Surrogate-model predictions

- TaIr3(110) [Pm-3m]/CuAlSe2(110) [I-42d]: estimated r2SCAN+rVV10 (remark: this method failed a lab check: work of separation) work of separation (WoS) 2.67 J/m²
- W(111) [Pm-3n]/Bi2Te2S(0001) [R-3m]: estimated r2SCAN+rVV10 (remark: this method failed a lab check: work of separation) work of separation (WoS) 2.54 J/m²
- F-43m AlAs(110) on Pnma LaScO3(100): estimated r2SCAN+rVV10 work of separation (WoS) 1.92 J/m²
- CuSbS2(100) [Pnma]/CdSe(11-20) [P63mc]: estimated r2SCAN+rVV10 work of separation (WoS) 0.36 J/m²